Estimated by a model fitted to DFT

Q: What does ML-estimated r2SCAN+rVV10 give for the Mo(110)/CdP$_2$(100) interface (remark: this method failed a lab check: work of separation)?
A: The work of separation (WoS) is 2.16 J m⁻².